Surrogate-model predictions

We ran ML-estimated r²SCAN+rVV10 on P6/mmm ZrB2(0001)/R-3m LiCoO2(10-14) (remark: this method failed a lab check: work of separation) and found that its work of separation is 4.02 J/m².